Estimates for ideal, clean interfaces

Cu(111) on a CoSi₂(110) substrate by ML-predicted r²SCAN+rVV10 (remark: this method has passed no lab check, and failed one on pairs that react) => work of separation 3.18 J/m²
Pnma NiSi(001) on P4/mbm Nb3Si2(110) by ML-predicted r²SCAN+rVV10 => work of separation 4.2 J/m²
CaAg(010) deposited on InSe(0001) (P6̄m2) by ML-predicted r²SCAN+rVV10 (remark: this method failed a lab check: work of separation) => work of separation 0.8 J/m²
NbRh₃(110) deposited on FePd(101) by ML-predicted r²SCAN+rVV10 => work of separation 4.04 J/m²
TaB₂(101̄2) deposited on YSi(001) by ML-predicted r²SCAN+rVV10 => work of separation 2.52 J/m²
Re(101̄0) deposited on CsPbF₃(110) by ML-predicted r²SCAN+rVV10 (remark: this method failed a lab check: work of separation) => work of separation 0.82 J/m²
WSi₂(001) deposited on Sb₂Te(0001) by ML-predicted r²SCAN+rVV10 => work of separation 0.97 J/m²
CaAg(111) deposited on NdGa₂(101̄2) by ML-predicted r²SCAN+rVV10 => work of separation 1.7 J/m²
LaSe(100) deposited on CaIr₂P₂(101̄0) by ML-predicted r²SCAN+rVV10 (remark: this method failed a lab check: work of separation) => work of separation 1.57 J/m²
Al(111) on a WO₂(111) substrate by ML-predicted r²SCAN+rVV10 (remark: this method has passed no lab check, and failed one on pairs that react) => work of separation 2.13 J/m²
La(111) on LaB6(111) (calcium hexaboride structure) by ML-predicted r²SCAN+rVV10 (remark: this method has passed no lab check, and failed one on pairs that react) => work of separation 1.92 J/m²
I-42m V3S(110) on I4/mmm WSi2(001) by ML-predicted r²SCAN+rVV10 => work of separation 3.68 J/m²
Sb(0001) on LaPO4(001) (monazite structure) by ML-predicted r²SCAN+rVV10 (remark: this method failed a lab check: a work of adhesion's change between two substrates) => work of separation 0.32 J/m²
Ta₅B₆(010) deposited on MnF₂(100) by ML-predicted r²SCAN+rVV10 (remark: this method failed a lab check: work of separation) => work of separation 1.46 J/m²
WN(101̄2) deposited on Ca₂ZnN₂(001) by ML-predicted r²SCAN+rVV10 (remark: this method failed a lab check: work of separation) => work of separation 2.84 J/m²
Sc₂Si₂O₇(010) deposited on HfS₂(0001) by ML-predicted r²SCAN+rVV10 => work of separation 0.39 J/m²